In place of calculations or measurements, all entries below give a machine-learned model's estimate of what the named method would yield. Some random noise has been added.

Applied to interstitial Cr held at the vacancy-dopant cluster Ge3V in Si-I, ML-estimated HSE06 gives the trapping energy (energy released when the neutral cluster binds one more neutral interstitial) as about 2.8 eV.
When the Zn interstitial trapped by a monovacancy with one Zn substituted in its first shell in diamond cubic Si (Fd$\bar{3}$m) is treated with ML-estimated HSE06, the sequential binding energy (energy with which the preformed neutral cluster holds one further neutral interstitial) is 4.5 eV.
We report the ML-estimated HSE06 binding energy (positive if they attract) (between neutral defects) for Cr on a lattice site complexed with Cr on a lattice site (Cr_Ge–Cr_Ge) in Ge as 2.22 eV.
Property: binding energy (positive if they attract) (between neutral defects); system: Ge-site Cd paired with Si-site In in zinc-blende SiGe (an ordered alloy); ML-estimated HSE06 value: 0.8 eV.
In this work, the binding energy (positive if they attract) (between neutral defects) for a beryllium atom occupying a germanium lattice site neighboring a tantalum atom occupying a germanium lattice site in zinc-blende Si0.5Ge0.5 (ordered alloy) at the ML-estimated HSE06 level is 0.8 eV.
